{"compound": "lanthanum orthotantalate (LaTaO4)", "space_group": "I41/a", "system": "vacant tantalum site, growth conditions most conducive to defect formation", "method": "ML-r²SCAN with HSE06 band edges", "remark": "further charges may be stable", "formation energy with Fermi level at valence band top (charge +2) [eV]": 1.8}
{"compound": "Cu3GaO6", "space_group": "Ibca", "method": "ML-r²SCAN+U and PBEsol+U", "ionic permittivity": 5}
{"compound": "Rb2Rh2ZnSn3", "space_group": "Cm", "method": "ML-DFT-r2SCAN", "least unscreened plasma energy over polarisations [eV]": 1.5}
{"compound": "Hf3Cd10Cu2S7O10", "space_group": "P4332", "method": "ML-r²SCAN+rVV10", "largest atomic moment [μB]": 0.29}
{"compound": "P63/m Ba4Ta2O9(0001) on P-3m1 BaMg2Bi2(10-11)", "method": "ML-r²SCAN+rVV10 with HSE06 band edges", "conduction offset (film less substrate) [eV]": 1.3}
{"compound": "SrPtAs2", "space_group": "Cmcm", "method": "ML-DFT-r2SCAN", "universal anisotropy index": 0.4}
{"compound": "Y4In3Pd7Pt5Au3", "space_group": "P3m1", "method": "ML-DFT-r2SCAN", "rms Fermi velocity [×10⁵ m/s]": 5.4}
{"compound": "Cr5Si3", "space_group": "Cmmm", "method": "ML-DFT-r2SCAN", "sunlight absorbed by an opaque piece [%]": 46}
{"compound": "cubic LaMg(110)/cubic GaAs(111)B stack", "method": "ML-r²SCAN+rVV10", "shortest distance across [Å]": 2.7}
{"compound": "AgZnTeS", "space_group": "I212121", "method": "ML-GW (G0W0@HSE06)", "predicted band gap with spin-orbit coupling [eV]": 0.8}
{"compound": "Sc5Ca2Bi", "space_group": "I4/mcm", "method": "ML-DFT-r2SCAN", "interband ε2 (0.75 eV)": 39}
{"compound": "TiNbCo", "space_group": "Cmcm", "method": "ML-DFT-r2SCAN", "reflectance (633 nm) [%]": 58}
{"compound": "Sn2VO6", "space_group": "Pbcn", "method": "ML-DFT-HSE06", "predicted band gap with spin-orbit coupling [eV]": 2.6}
{"compound": "Pmmn TaNi3(001) on Pnnm FeP2(001), fit 4", "method": "ML-r²SCAN+rVV10 with HSE06 band edges", "remark": "this method failed a lab check", "hole barrier [eV]": 0.9}
{"compound": "YGaSb2", "space_group": "I-42d", "system": "(101)-oriented surface, from the bulk band edges", "method": "ML-DFT-HSE06", "electron affinity [eV]": 3.5}
{"compound": "Ti2Sn2GeO8", "space_group": "R-3", "method": "ML-DFT-r2SCAN", "ionic permittivity": 17}
{"compound": "Fr2Rb5O2Cl3", "space_group": "I4/mmm", "method": "ML-r²SCAN+rVV10", "predicted band gap with spin-orbit coupling [eV]": 0.9}
{"compound": "LaYAl4", "space_group": "I-4m2", "method": "ML-DFT-r2SCAN", "daylight through a 10 nm film [%]": 21}
{"compound": "SrGeTe2", "space_group": "R-3m", "method": "ML-r²SCAN shifted to the HSE06 gap", "refractive index at 589 nm (across c)": 4.4}
{"compound": "Sr2OS", "space_group": "R-3m", "method": "ML-r²SCAN+rVV10 shifted to the HSE06 gap", "refractive index at 589 nm (across c)": 2.0}
{"compound": "ZnTiAs2O6", "space_group": "Pc", "system": "T = 300 K", "method": "ML-r²SCAN+U", "isochoric heat capacity [MJ/(m³ K)]": 2.3}
{"compound": "YMo4N5", "space_group": "P4/mmm", "method": "ML-r²SCAN+rVV10", "unscreened plasma energy of free electrons [eV]": 3.8}
{"compound": "Li3In3PtAu", "space_group": "R-3m", "method": "ML-DFT-r2SCAN", "interband ε2 (0.5 eV)": 70}
{"compound": "Ca2FeSnO6", "space_group": "R3", "system": "T = 300 K", "method": "ML-r²SCAN+U", "four phonon percent of heat carrying phonons scattering": 6}